Estimated by a model fitted to DFT

compound; theory; remark; work of separation W_sep [J m-2]
SnO2(110) with a CoAl(110) overlayer; ML-predicted r2SCAN+rVV10; this method failed a lab check: a work of adhesion's change between two substrates; 2.15
I4/mmm NbGa3(101) on P-6m2 GaSe(0001); ML-predicted r2SCAN+rVV10; this method failed a lab check: work of separation; 0.49
Hf2S(0001)/SrHg(110); ML-predicted r2SCAN+rVV10; -; 2.09
Cu(110)/Ti9Se2(100); ML-predicted r2SCAN+rVV10; -; 3.76
Im-3m Ta(110) on Fm-3m NdN(100); ML-predicted r2SCAN+rVV10; this method failed a lab check: work of separation; 2.6
Cu2SnTe3(010)/TaNi2(112); ML-predicted r2SCAN+rVV10; -; 2.39
NdSb(100)/SrSe(100); ML-predicted r2SCAN+rVV10; this method failed a lab check: work of separation; 0.97
Ti2N(110) with a Rh(111) overlayer; ML-predicted r2SCAN+rVV10; this method has passed no lab check, and failed one on pairs that react; 4.57